Predictions of a model fitted to DFT for known or invented materials.

Formula  Space group  Case  Theory  Remark  Result
a-SiO2-Al2O3-SrO (molar ratio 75.9:20.5:3.6)  -  -  ML-DFT (r2SCAN)  a learned potential made the glass  energy of formation per atom -2.99 eV atom⁻¹
Ca2SeS  R-3m, no. 166  -  ML-DFT (r2SCAN)  -  E_form -2.39 eV atom⁻¹
Cu  Fm-3m  dilute Co solute  ML-DFT (r2SCAN)  -  solution energy relative to the elemental solute 0.53 eV
(010) BePO2N surface  Cm, no. 8  -  ML-DFT (r2SCAN)  -  surface energy σ 1.52 J/m2
Ba3Rh2H12  P-3m1  -  ML-hybrid DFT (HSE06)  -  predicted bandgap 4.06 eV
Y5MgAg6  Immm, no. 71  -  ML-DFT (r2SCAN)  -  bulk modulus B 70 GPa
Mo2O(PO4)  C2/c, no. 15  at 300 K  ML-r2SCAN+U  -  κL (isotopically pure) 6.6 W/(m·K)
a-Ta2O5-TeO2 (molar ratio 41.8:58.2)  -  -  ML-r2SCAN+rVV10  a learned potential made the glass  ΔE_form -2.30 eV atom⁻¹
(100) BaSi(PO4)2 surface  C2/m, no. 12  from the bulk band edges  ML-DFT (r2SCAN)  -  IP 9.49 eV
Nb10P7  P-31m  -  ML-DFT (r2SCAN)  -  E_form -0.96 eV atom⁻¹
La2Fe3RhNb4  Cm, no. 8  -  ML-DFT (r2SCAN)  -  E_form 0.00 eV atom⁻¹
Cd0.25Mg0.75S0.4375Se0.5625/InAs, strained to InP (001)  -  -  ML-HSE06 with spin–orbit coupling  this method failed a lab check  valence band discontinuity ΔEv (positive if higher in Cd0.25Mg0.75S0.4375Se0.5625) -1.78 eV
Ba3WN4  Pmn21  (010) surface  ML-DFT (r2SCAN)  -  IP 2.03 eV
C7H10ClP3O3S  P-1, no. 2  -  ML-r2SCAN+rVV10  -  effective mass (holes) 8.2 m₀
(011) HoRhO3 perovskite surface  -  -  ML-DFT (r2SCAN)  4f levels left out  IP 4.42 eV
LaScO3/NaSbO3, strained to LaAl0.25Sc0.75O3 (001)  -  -  an ML model of a dielectric-dependent hybrid with spin–orbit coupling  this method failed a lab check  conduction band discontinuity ΔEc (positive if higher in NaSbO3) -3.81 eV